- Sc3Ti2NbCo2O13 (P-1): ML-r2SCAN+U electron effective mass 4.9 mₑ
- K2In8Ag6GeSe15 (#4): ML-r2SCAN+rVV10 modulus of elasticity in shear 13.2 GPa
- Ta on top of BP(001): ML-r²SCAN interface energy 0.82 J/m2
- Cs6Fe9O16 (#155): ML-r2SCAN+U electron effective mass 17.1 mₑ
- BaMnAgSn2 (001) (#129): ML-r²SCAN vacuum work function 3.32 eV
- GaAs/InGaAs (56.25% In) heterojunction, (001) orientation, at the in-plane lattice constant of InP: ML-HSE06 + spin-orbit coupling (remark: this method failed a lab check) conduction band offset E_c(In0.5625Ga0.4375As) − E_c(GaAs) -0.25 eV
- Hf4V7MoO24 (P-4m2): ML-PBEsol modulus of elasticity in shear 92 GPa
- Sr0.5Pb0.5TiO3/K0.5Na0.5SbO3 heterojunction, (001) orientation, at the in-plane lattice constant of NaTaO3: an ML model of a dielectric-dependent hybrid + spin-orbit coupling (remark: this method failed a lab check) conduction band offset E_c(K0.5Na0.5SbO3) − E_c(Sr0.5Pb0.5TiO3) -1.76 eV
- amorphous P40S60: ML-r2SCAN+D3 (remark: a learned potential made the glass) ΔE_form -0.20 eV per atom
- Cs4PtH6 (310) (#229): ML-r²SCAN E_ads(Cl) from r2SCAN -1.36 eV
- GaHfAl4 (R3): ML-r2SCAN, from the Fermi surface ⟨ω_p⟩ 4.64 eV
- Ti2Pd3 on top of diamond(110): ML-r2SCAN with HSE06 band edges (remark: this method failed a lab check) electron Schottky barrier 4.29 eV
- HoVSb (#139): ML-r2SCAN+rVV10 ħω_p 2.43 eV
- C53H47 glass (density 1.823 g/cm³): ML-r2SCAN+rVV10 (remark: a learned potential made the glass) tensile modulus 118 GPa
- film of TiN(100) [Fm-3m] on SrIn2O4(100) [Pnma]: ML-r2SCAN+rVV10 (remark: this method failed a lab check) interfacial work of separation 1.99 J/m2
- InAsSb (6.25% Sb)/InGaP (81.25% In) heterojunction, (001) orientation, at the in-plane lattice constant of In0.5Al0.5As: ML-HSE06 + spin-orbit coupling (remark: this method failed a lab check) valence band offset E_v(InAs0.9375Sb0.0625) − E_v(In0.8125Ga0.1875P) 0.64 eV
- K2Ca2Ge5O13 (#2): ML-r²SCAN Tr(κ_L)/3 of the isotopically pure material at 300 K (BTE, r2SCAN functional) 1.29 W/mK
- Na2WCl6 (#136): ML-r2SCAN+U ΔH_f -1.54 eV per atom
- Te30Se70 glass: ML-r2SCAN with HSE06's shift (remark: a learned potential made the glass; this method failed a lab check) estimated E_g (Tauc) 0.94 eV
- Sr2Sc5Zn4 (#12): ML-r²SCAN estimated electronic band gap 0.00 eV
- MoB on top of CdZnTe2(001): ML-r²SCAN interface energy 1.88 J/m2
- Ca3Al16SnS27 (#6): ML-r²SCAN modulus of elasticity in shear 22.2 GPa
- 59Ta2O5-23Bi2O3-18La2O3 glass (mol%): ML-r2SCAN+rVV10 (remark: a learned potential made the glass) per-atom formation energy -2.89 eV per atom
- Ag2NiSnO4 (P2/m): ML-r2SCAN+U electron effective mass 0.39 mₑ
- Hf3Sc3Ru2C7 (10-1) (#11): ML-r²SCAN vacuum work function 3.83 eV
- MgDyO2 (#122): ML-r²SCAN ħω_p 2.19 eV
- YF3(001) (β-YF3 structure) with a Ba(110) overlayer: ML-r2SCAN+rVV10 (remark: this method failed a lab check) interfacial work of separation 0.82 J/m2
- K4V2O5S2 (#12): ML-r²SCAN estimated electronic band gap 2.08 eV
- ZnS0.6875Te0.3125/In0.625Al0.375P0.375Sb0.625 on AlAs0.125P0.875(001): ML-HSE06 + spin-orbit coupling (remark: this method failed a lab check) valence band offset E_v(ZnS0.6875Te0.3125) − E_v(In0.625Al0.375P0.375Sb0.625) -1.34 eV
- Fr4Na3Mg5Be3F23 (#2): ML-r²SCAN static ε_r 7.3
- monolayer h-BN on HfTe2: ML-r2SCAN+rVV10 unrelaxed W_sep 0.25 J/m2
- CrCo7 (100) (#225): an ML model of the study of adsorption in HSE06+D4 (starting from r2SCAN's structures) E_ads of OH (HSE06+D4) -1.05 eV